Estimates, from a fitted model

# ML-estimated coefficient of thermal conductivity [W/mK]; ML-estimated formation enthalpy [eV/atom]
Ca4GdBi3O10 is 1.3 -2.51
Sr11MgAs6P2 is 1.1 -1.24
Na3VSe4 is 0.8 -1.00
Rb5IrIO4 is 0.9 -1.45
I2O7 is 5.6 -0.14
LiAlP2H8Cl6 is 1.0 -0.83
calcium hydride fluoride (CaHF) [Pnma, #62] is 4.0 -2.44
Ir0.02C0.98 is 280 0.06